Machine-learning estimates, not calculations

Im-3m Cr(111) on a P6/mmm TaB2(0001) substrate | surrogate r2SCAN+rVV10 | work of separation 4.71 J/m²
Cmcm TaB(010) on a Cmcm KCuO2(110) substrate | surrogate r2SCAN+rVV10 (remark: this method failed a lab check: work of separation) | work of separation 4.66 J/m²
I4/mmm VNi3(001) on a Fm-3m RbBr(100) substrate | surrogate r2SCAN+rVV10 (remark: this method failed a lab check: work of separation) | work of separation 0.63 J/m²
P63/mmc Ti3Al(10-10) on C2/c SrGa4O7(100) | surrogate r2SCAN+rVV10 (remark: this method failed a lab check: work of separation) | work of separation 3.66 J/m²
CuZn(110) on a Pt-terminated PtCoO2(0001) substrate | surrogate r2SCAN+rVV10 (remark: this method has passed no lab check, and failed one on pairs that react) | work of separation 4.76 J/m²
Im-3m Nb(110) on a P-3m1 La2O3(0001) substrate | surrogate r2SCAN+rVV10 (remark: this method failed a lab check: work of separation) | work of separation 1.59 J/m²
Pm-3n Nb3Pt(110) on an I-4 Cu2ZnSnS4(100) substrate | surrogate r2SCAN+rVV10 (remark: this method failed a lab check: work of separation) | work of separation 3.07 J/m²
Sr(001) on VC(001) (rock salt structure) | surrogate r2SCAN+rVV10 (remark: this method has passed no lab check, and failed one on pairs that react) | work of separation 1.5 J/m²
P2_1/c Pd7Se2(001) on a P4/nmm WO3(001) substrate | surrogate r2SCAN+rVV10 (remark: this method failed a lab check: work of separation) | work of separation 0.81 J/m²
P6_3/m Nb3Se4(10-10) on an Im-3m Nb(110) substrate | surrogate r2SCAN+rVV10 | work of separation 2.04 J/m²
I4/mmm BaO2(110) on a C2/m HgCdO2(100) substrate | surrogate r2SCAN+rVV10 | work of separation 0.63 J/m²
P4_2/mnm V8N(110) on a P6_3/mmc AgAlO2(10-10) substrate | surrogate r2SCAN+rVV10 (remark: this method failed a lab check: work of separation) | work of separation 3.25 J/m²
Pm-3m LaPb3(110) on a P2_12_12_1 ZnO2H2(001) substrate | surrogate r2SCAN+rVV10 (remark: this method failed a lab check: work of separation) | work of separation 1.05 J/m²
C2/m CoGe(001) on a Fm-3m Pd(100) substrate | surrogate r2SCAN+rVV10 | work of separation 3.81 J/m²
Al3Sc(111) on an OsO2(101) substrate | surrogate r2SCAN+rVV10 (remark: this method has passed no lab check, and failed one on pairs that react) | work of separation 3.56 J/m²
P6_222 NbGe2(0001) on a P6_3/mmc Cr2AlC(0001) substrate | surrogate r2SCAN+rVV10 | work of separation 5.12 J/m²
Pm-3n V3Ge(111) on Pm-3m ScPd3(111) | surrogate r2SCAN+rVV10 | work of separation 3.47 J/m²
Fm-3m CoSi2(110) on I4/mmm Gd2BiO2(103) | surrogate r2SCAN+rVV10 | work of separation 1.63 J/m²
Al3Sc(111) on a SrF2(110) substrate | surrogate r2SCAN+rVV10 (remark: this method failed a lab check: a work of adhesion's change between two substrates) | work of separation 0.5 J/m²
Fd-3m YIr2(100) on Pm-3m HoHg(100) | surrogate r2SCAN+rVV10 | work of separation 3.91 J/m²
Fm-3m TiC(100) on a R-3m BaSiF6(10-10) substrate | surrogate r2SCAN+rVV10 (remark: this method failed a lab check: work of separation) | work of separation 0.44 J/m²
Im-3m Mo(110) on a Fd-3m YNi2(100) substrate | surrogate r2SCAN+rVV10 | work of separation 3.85 J/m²
P6/mmm YbSi2(10-11) on R-3m Bi2Se3(0001) | surrogate r2SCAN+rVV10 (remark: this method failed a lab check: work of separation) | work of separation 0.54 J/m²
I4/mmm Pt2Si(112) on a P6_3/mmc MoSe2(0001) substrate | surrogate r2SCAN+rVV10 (remark: this method failed a lab check: work of separation) | work of separation 0.66 J/m²
F-43m SiGe(110) on a Pnma SrGd2O4(001) substrate | surrogate r2SCAN+rVV10 | work of separation 1.35 J/m²
Immm Ti3B4(001) on a P-3m1 Ni2In3(10-10) substrate | surrogate r2SCAN+rVV10 | work of separation 3.46 J/m²
Imm2 Cu2GeTe3(101) on P-62m CaAgP(0001) | surrogate r2SCAN+rVV10 (remark: this method failed a lab check: work of separation) | work of separation 0.89 J/m²
P4/nmm BaHI(001) on a Pnma GeSe(100) substrate | surrogate r2SCAN+rVV10 | work of separation 0.2 J/m²
P4/mmm FePt(101) on a Fm-3m Li2Se(111) substrate | surrogate r2SCAN+rVV10 (remark: this method failed a lab check: work of separation) | work of separation 0.79 J/m²
P42/mnm MoO2(100) on P63/mmc Pr(0001) | surrogate r2SCAN+rVV10 | work of separation 3.22 J/m²
P4/nmm Bi2OS2(001) on a P-43m Cu3TaTe4(100) substrate | surrogate r2SCAN+rVV10 | work of separation 0.54 J/m²
Fm-3m CdF2(111) on Fm-3m Cs2TeBr6(111) | surrogate r2SCAN+rVV10 | work of separation 0.35 J/m²